{"compound": "Li3ScO3", "space_group": "R-3", "method": "ML-HSE", "high-frequency relative permittivity": 3.2}
{"compound": "trigonal CaMg2Sb2 (0001)/cubic SrTiO3 (110) heterojunction", "method": "ML-r2SCAN+rVV10 with HSE06 band edges", "valence band offset ΔEv (positive if lower in SrTiO3) [eV]": 3.3}